Compound  Functional  Remark  Result
interface of LaAlxGa1−xO3 (x = 0.75) with KTaxNb1−xO3 (x = 0.75), coherently strained to (001)-oriented BaZr0.75Ti0.25O3  an ML model of a dielectric-dependent hybrid+SOC  this method failed a lab check  valence band offset (LaAl0.75Ga0.25O3 relative to KTa0.75Nb0.25O3) -0.01 eV
interface of β-(AlxGa1−x)2O3 (x = 0.75) with β-Al0.5In0.25Ga1.25O3, coherently strained to (010)-oriented β-Al0.25Ga1.75O3  an ML model of a dielectric-dependent hybrid+SOC  this method failed a lab check  valence band offset (β-Al1.5Ga0.5O3 relative to β-Al0.5In0.25Ga1.25O3) -0.24 eV